Estimates, from a fitted model

# ML-estimated direct gap [electron-volts]; ML-estimated static dielectric constant; ML-estimated volume per atom [Å³]
TlPb2I5: 2.38 25 40
(SnH3NH3)3Bi2I9: 2.07 10 21
Ba2AlSbO6: 3.99 15 12.7
CuV2Se6: 0.54 18 20
CsBaPSe4 (Pnma, no. 62): 2.67 9 33
BaLiAs (Pnma, no. 62): 1.45 19 27
Na2AgGe (R-3m, no. 166): 0.78 17 24
ZnSnF4: 5.70 20 14.4
CsSrAsS4: 3.06 9 29
Se2PdC2: 1.88 8 21
P2Se3O12: 5.06 8 13.3
Ag2BiBr5: 2.59 15 30
Sn0.94In0.06S: 1.28 37 25
Ba2Sr3Hf2Al2N8: 2.85 19 16.6
Ti0.93AgSn1.07S4 (Fd-3m, no. 227): 0.81 34 21
Li2CdTiO4: 4.53 15 10.7